Learned estimates of DFT results (not first-principles results):

ML-r2SCAN+rVV10 gives Au3MgCu2Sb4 (P2/m) an absorption cross section per unit volume of a small sphere in water from 700 to 1350 nm of 4.53 μm²/μm³.

ML-r2SCAN predicts that FePd2Sn (Pmmn) has an absorption cross section per unit volume of a small sphere in water from 700 to 1350 nm of 5.11 μm²/μm³.